* Na<sub>3</sub>TeF [Pm-3m]: ML-DD-RSH-CAM with spin-orbit coupling estimated electronic band gap 4.2 eV